Estimates, from a fitted model

For each compound: ML-estimated maximum zone-centre phonon frequency [cm⁻¹]; ML-estimated bulk modulus [GPa]
AgBiTe | 144 33.2
La0.96Ce0.04AlSi (lanthanum cerium aluminum silicide) | 425 82
NaK3SiO4 | 920 45.5
Bi4Sr6Te15S24 | 320 32.8
NaN (sodium nitride) | 1283 31.9
LiMoO4Rb | 934 23.9
BaNa2GeO4 | 760 67
Nb0.05Se2Ti0.95 (P-3m1) | 308 38.2
HSeCP | 3195 10.7
CaF6 (calcium fluoride) | 788 14.0
Cs2TeCl4Se2 | 317 12.7
C4HO7Br7 | 2527 10.0
Sc2Ir2S7 (scandium iridium sulfide) | 399 91
Cs3N (cesium nitride) | 281 10.3